Output of a DFT surrogate for real and hypothetical materials (not calculations).

ML-r²SCAN gives CaNi₃Pd₄Sr₂ [P4̄m2, No. 115] a T_lum (film thickness 10 nm) of 30.4 %.